Estimated by a model fitted to DFT

diamond cubic elemental silicon in No. 227, N on a lattice site next to vanadium at an interstitial site by ML-predicted HSE06 => binding energy Eb (neutral pair from neutral constituents, positive = bound) 2.32 eV
monoclinic Ga2O3, Mo-on-Ga substitution as a nearest neighbour of Al occupying one Ga site by surrogate HSE06 => energy lowering upon pairing, Al_Ga(0) + Mo_Ga(+3) → Al_Ga–Mo_Ga(+3) -0.08 eV
monoclinic HfO2, nearest-neighbour pair of an interstitial C atom and a single Mo atom replacing Hf by estimated HSE06 => charge-neutral pair binding energy 1.09 eV
wurtzite GaN, nearest-neighbor pair of O replacing a N atom and a La_Ga substitution by ML-estimated HSE06 => binding energy of the complex formed via La_Ga(0) + O_N(+1) → La_Ga–O_N(+1) 0.56 eV
wurtzite AlN, extra Co atom between lattice sites with Si occupying one Al site as its nearest neighbour by ML-HSE06 => binding energy when E_F lies at the valence band's top -1.4 eV
CuAu-I ordered InGaAs2 in P-4m2, Na_Ga-Te_As complex, an ordered alloy by estimated HSE06 => defect-pair binding energy for Na_Ga(-2) + Te_As(+1) → Na_Ga–Te_As(-1) 0.82 eV
bixbyite Y2O3, K-on-Y substitution in the first coordination shell of a single O vacancy by ML-HSE06 => binding energy (positive if they attract) (between neutral defects) 6.83 eV
HfZrO4 in Pc, In atom occupying a Hf site paired with a V_Hf vacancy, an ordered alloy by surrogate HSE06 => defect-pair binding energy for In_Hf(0) + v_Hf(0) → In_Hf–v_Hf(0) 0.82 eV
2H-MoS2, Li_Mo-Nb_Mo complex by estimated HSE06 => binding energy in the neutral charge state 0.4 eV
anatase TiO2 in I41/amd, nearest-neighbor pair of substitutional Be on the Ti sublattice and Ag at a Ti site by ML-HSE06 => binding energy (positive if they attract) (Ag_Ti(-1) + Be_Ti(0) → Ag_Ti–Be_Ti(-1)) 1.15 eV
α-Al2O3, one Cu atom in an interstitial position and substitutional C on the Al site on neighbouring sites by ML-predicted HSE06 => complex binding energy, C_Al(0) + Cu_i(+1) → C_Al–Cu_i(+1) 1.94 eV
monoclinic ZrO2 in P21/c, Te_O substitutional defect in the first coordination shell of Ge on the Zr sublattice by ML-estimated HSE06 => equilibrium binding energy at the conduction band's bottom 0.86 eV
bixbyite In2O3, Zn on In's site next to interstitial Na by ML-estimated HSE06 => binding energy (Fermi level at the conduction band's bottom) 0.77 eV
β-Si3N4, O interstitial beside N replacing a Si atom by ML-estimated HSE06 => binding energy (Fermi level at mid-gap) 1.76 eV
zinc-blende BAs, Al_B-Fe_i pair by estimated HSE06 => binding energy (positive if they attract) (Fermi level at the conduction band's bottom) 0.17 eV
Si2N2O in Cmc21, Si on the O site next to a Cu atom at an interstitial site by ML-predicted HSE06 => energy released by the reaction Si_O(+1) + Cu_i(+1) → Si_O–Cu_i(+2) 0.28 eV
germanium, Zn at a Ge site paired with a Cu_i interstitial by ML-predicted HSE06 => neutral-state association energy 1.52 eV
wurtzite ZnO, P on O's site next to S on O's site by ML-estimated HSE06 => energy gain upon P_O(+1) + S_O(0) → P_O–S_O(+1) 0.57 eV
4H-SiC in P63mc, Sb on Si's site next to Ti on C's site by ML-predicted HSE06 => association energy for Sb_Si(+1) + Ti_C(+2) → Sb_Si–Ti_C(+3) -0.33 eV
alpha-quartz SiO2, Ge on the Si site neighboring a vanadium interstitial defect by estimated hybrid DFT (HSE06) => complex binding energy ((Ge_Si-vanadium_i) (q = -1) from Ge_Si (q = 0) + vanadium_i (q = -1), energy cost of separating the pair) 1.79 eV
α-SnO in P4/nmm, Cd on the Sn sublattice and Na at a site normally held by Sn side by side by ML-HSE06 => pair binding energy for a Fermi level at the conduction band's bottom -0.26 eV
A-type La2O3, K_i interstitial beside a chlorine atom at an interstitial site by ML-predicted HSE06 => equilibrium binding energy at mid-gap 0.37 eV
fluorite CaF2, Li on the Ca site next to substitutional Ta on the Ca sublattice by surrogate HSE06 => fixed-charge binding energy for Li_Ca(-1) + Ta_Ca(0) → Li_Ca–Ta_Ca(-1) 0.23 eV
bulk hexagonal BN, Na replacing a B atom paired with a Si_N substitution by surrogate HSE06 => pair binding energy at total charge +1 4.83 eV
zinc-blende GaP, nearest-neighbor pair of a Co_i interstitial and an O_P substitution by ML-HSE06 => binding energy for O_P(+1) + Co_i(+1) → O_P–Co_i(+2) -0.11 eV
alpha-quartz GeO2 in P3121, Al on Ge's site next to interstitial Na by ML-estimated HSE06 => energy lowering upon pairing, Al_Ge(0) + Na_i(+1) → Al_Ge–Na_i(+1) 0.32 eV
C in Fd-3m, complex of a C interstitial and a Na_i interstitial by ML-predicted HSE06 => stabilization energy of the pair in C_i(-2) + Na_i(+1) → C_i–Na_i(-1) 4.98 eV
ZB GaAs, nearest-neighbour configuration of the Zn-on-Ga substitution and an interstitial F atom by ML-HSE06 => binding energy for E_F pinned at the conduction band's bottom -0.35 eV
cubic InP in F-43m, Cd_In-Y_In complex by ML-estimated HSE06 => charge-neutral pair binding energy 0.01 eV
zinc-blende GaSb, Nb occupying one Ga site as a nearest neighbour of F at an interstitial site by ML-predicted HSE06 => charge-neutral pair binding energy 0.2 eV
rutile SnO2 in P42/mnm, nearest-neighbour configuration of a single Si atom replacing Sn and interstitial C by ML-predicted HSE06 => complex binding energy with E_F at the conduction band's bottom 1.44 eV
MgO in Fm-3m, Hf on the Mg site paired with a vacant O site by ML-estimated HSE06 => reaction energy gain for Hf_Mg(+2) + v_O(+1) → Hf_Mg–v_O(+3) -1.07 eV